Properties predicted by machine learning for known or invented materials (not simulated directly):

monolayer ZrSe2 on Rh(111) | ML-r2SCAN+rVV10 with HSE06 band edges (remark: this method failed a lab check) | barrier height Φ_Bn: 0.41 eV
Ca2N/single-layer α-In2Se3 (octahedral In down) contact | ML-r2SCAN+rVV10 with HSE06 band edges (remark: this method failed a lab check) | barrier height Φ_Bn: -0.22 eV
NiAl (110)/single-layer Bi2Se3 contact | ML-r2SCAN+rVV10 with HSE06 band edges (remark: this method failed a lab check) | barrier height Φ_Bn: -0.71 eV
PtTe/single-layer WSi2N4 contact | ML-r2SCAN+rVV10 with HSE06 band edges (remark: this method failed a lab check) | barrier height Φ_Bn: 1.73 eV